Values estimated by a neural network for possibly hypothetical materials (not simulated directly).

solid solution of thallium in tungsten at a temperature of 550 K by ML-r2SCAN meta-GGA -> intergranular segregation free energy -1.90 eV
(010) Br1 Ga1 S1 surface in Pca2$_{1}$ by ML-r2SCAN+rVV10 -> ionization potential (IP) 7.36 eV